Estimates, from a fitted model

Columns: ML-estimated atomic volume [Å³ per atom]; ML-estimated thermal conductivity [W/(cm K)]; ML-estimated bulk modulus [GPa]
Mn9Sb7.8Bi0.2Cl10O16 18.10, 0.0153, 44.4
Rb4Ti3Se14 (C2/c) 29.6, 0.0075, 18.5
Ir4Ti2Na2O13 10.91, 0.0398, 182
Ag6Ge5Se3S10 22.3, 0.00308, 40.1
MgNaGeSb2 27.7, 0.0175, 32.7
monoclinic LiH4C4ClO5 (P21/c, no. 14) 10.83, 0.0186, 15.7
BaAuFS 21.7, 0.0129, 47.9
CdIn2SSe3 27.5, 0.0194, 35.4
tetragonal Ga2Ba2SiH2O8 (I-4, no. 82) 13.36, 0.0188, 74
HIOSr 22.4, 0.0176, 26.6
Gd5Ru2 26.2, 0.0356, 55
AgCdF3 14.23, 0.0165, 72
Ti2Ga6Ni9O22 10.08, 0.0383, 193
SbGa2S4 23.9, 0.0162, 23.6
Fe2Sc3Tb3Sb4O17 13.71, 0.0189, 107
Cd6HgH4BrNO2 16.52, 0.0106, 43.5
Co3Rb2Te4 29.3, 0.0148, 23.3
Hg3VTe4 30.6, 0.0073, 29.0
NdCrH5CO7 10.07, 0.0138, 57
HoNa6B13O24 11.40, 0.0259, 40.8
Mn3P4O12F2 12.07, 0.0229, 80
Mg9Ru8Tb26 26.3, 0.0116, 59
tetragonal AlIr2Ce2 (P42/mnm, no. 136) 21.1, 0.0340, 113
Au5Cl21Tm2 27.5, 0.0090, 13.0